ML estimates for real and hypothetical materials (not first-principles results)

According to ML-r²SCAN, TlZr4In (space group Cmmm) has an unscreened plasma energy (minimum over polarisation directions) of 3.01 eV.